Machine-learning estimates, not calculations

| formula | symmetry | case | theory | remark | result |
|---|---|---|---|---|---|
| SiO2 | P3221 | Cr migration by the interstitial mechanism, α-quartz, charge +1 | ML-predicted hybrid DFT (HSE06) | - | migration barrier 0.43 eV |
| 4H-silicon carbide | - | P_Si-Cl_i associate | ML-hybrid DFT (HSE06) | - | binding energy (neutral defects, isolated defects minus complex) 2.15 eV |
| HfO2 | Pca21 | Ag on Hf's site next to Y on Hf's site | ML-estimated hybrid DFT (HSE06) | shallow levels aren't counted | trap level E_t − E_v (0/1+) 0.56 eV |
| β-gallium oxide | - | W interstitial migration, +2 charge state | estimated DFT (r2SCAN) | - | migration barrier 1.28 eV |